ML-r2SCAN+rVV10 with HSE06 band edges gives a F_S center in Sb2AsS2 in C2/m, No. 12 (in the growth regime where the defect forms most readily) (remark: further charges may be stable) a formation energy with Fermi level at valence band top (charge -1) of 1.48 eV.